Estimated by a model fitted to DFT

Within surrogate r2SCAN+rVV10, tetragonal Sr3SiO5 (101) grown on rhombohedral Ge4As2Te7 (0001) is found to have a work of separation W_sep of 0.6 J/m2.
δ-TaNi3 (010) grown on cubic TiIr3 (111) was studied in surrogate r2SCAN+rVV10, where its work of separation W_sep equals 5.2 J/m2.
Within surrogate r2SCAN+rVV10, tetragonal Ca4Sb2O (001) grown on trirutile MgSb2O6 (100) is found to have a work of separation W_sep of 1.2 J/m2.
Pm-3m HoRh(110) on P41212 SiO2(001) was studied in surrogate r2SCAN+rVV10 (remark: this method failed a lab check: work of separation), where its work of separation W_sep equals 2.9 J/m2.
cubic AcH2 (111) grown on Mn5Si3-type Ti5Si3 (0001) was studied in surrogate r2SCAN+rVV10, where its work of separation W_sep equals 2.4 J/m2.
matlockite-type PbBrF (001) grown on monoclinic HfO2 (10-1) was studied in surrogate r2SCAN+rVV10, where its work of separation W_sep equals 0.5 J/m2.
Within surrogate r2SCAN+rVV10, trigonal Ti2O (10-10) grown on CrB-type TaB (010) is found to have a work of separation W_sep of 5.3 J/m2.
Within surrogate r2SCAN+rVV10, B32 LiGa (111) grown on cubic HfRu (110) is found to have a work of separation W_sep of 2.2 J/m2.